Predictions of a model fitted to DFT for real and hypothetical materials (not simulated directly).

At the ML-r2SCAN level, Nb2O5 in C2/c (at 300 K) shows a frequency below which heat is carried (90%) of 259 cm-1.